# Values estimated by a neural network for real and hypothetical materials

We ran ML-r²SCAN+rVV10 on P6/mmm BaAg5(10-10) on P-3m1 PtSe2(0001) and found that its contact potential difference is -1.79 eV.
When Pm-3m PrMg(110) on P-62m Pd2Si(10-10) is calculated with ML-r²SCAN+rVV10, the contact potential difference is -1.30 eV.
We ran ML-r²SCAN+rVV10 on I4/mcm Cr5B3(001) on Fm-3m Rh(100) and found that its contact potential difference is -0.42 eV.
When TiGa3 (101) (I4/mmm) grown on WP2 (021) (Cmc21) is calculated with ML-r²SCAN+rVV10, the contact potential difference is -0.63 eV.
When I41/amd Sn(110) on Im-3m K(110) is calculated with ML-r²SCAN+rVV10, the contact potential difference is 2.09 eV.
We ran ML-r²SCAN+rVV10 on RuAl (111) (Pm-3m) grown on Al (111) (Fm-3m) and found that its contact potential difference is 0.39 eV.
We ran ML-r²SCAN+rVV10 on Cu3Al (100) (Pmmn) grown on NbAs (103) (I41md) and found that its contact potential difference is 0.08 eV.
When NiSi2 (110) (Fm-3m) grown on PtIn2 (110) (Fm-3m) is calculated with ML-r²SCAN+rVV10, the contact potential difference is 0.20 eV.
We ran ML-r²SCAN+rVV10 on Ti5Al2C3 (0001) (R-3m) grown on ScPd3 (111) (Pm-3m) and found that its contact potential difference is 0.25 eV.
We ran ML-r²SCAN+rVV10 on CoGe (100) (C2/m) grown on VN (100) (Fm-3m) and found that its contact potential difference is 0.97 eV.
When Sn (101) (I41/amd) grown on Ba2Nb5O9 (001) (P4/mmm) is calculated with ML-r²SCAN+rVV10, the contact potential difference is 1.64 eV.
When LaMg (110) (Pm-3m) grown on Re (10-11) (P63/mmc) is calculated with ML-r²SCAN+rVV10, the contact potential difference is -1.74 eV.
When Nb3Au (111) (Pm-3n) grown on IrO2 (110) (P42/mnm) is calculated with ML-r²SCAN+rVV10, the contact potential difference is -2.27 eV.
We ran ML-r²SCAN+rVV10 on Hf2Ge (101) (I4/mcm) grown on ScGe (111) (Cmcm) and found that its contact potential difference is -0.60 eV.
We ran ML-r²SCAN+rVV10 on ScPt (110) (Pm-3m) grown on PtSe2 (0001) (P-3m1), lattice match 2 and found that its contact potential difference is -1.29 eV.
When Ni (100) (Fm-3m) grown on Au (100) (Fm-3m) is calculated with ML-r²SCAN+rVV10, the contact potential difference is -0.13 eV.